CaLaAlO4 in P212121, (021) surface by ML-r²SCAN -> surface formation energy 1.27 J/m2
Sr6InAl2 in I4/mmm, (112) surface by ML-r²SCAN+rVV10 -> surface formation energy 0.57 J/m2
ordered HgSn₀.₅Ge₀.₅P₂(103) surface in No. 82 by ML-r²SCAN+rVV10 -> surface formation energy 0.78 J/m2
WRhBi₄Ta₂(116) surface in No. 107 by ML-r²SCAN -> surface formation energy 0.54 J/m2
TlSc₃C(210) surface in No. 221 by ML-r²SCAN -> surface formation energy 1.95 J/m2
Ga₃RhLa(010) surface in No. 63 by ML-r²SCAN -> surface formation energy 1.20 J/m2
SSc₂O₄(023) surface in No. 63 by ML-r²SCAN -> surface formation energy 0.59 J/m2
InPt₂Ni₂(112) surface in No. 15 by ML-r²SCAN -> surface formation energy 1.43 J/m2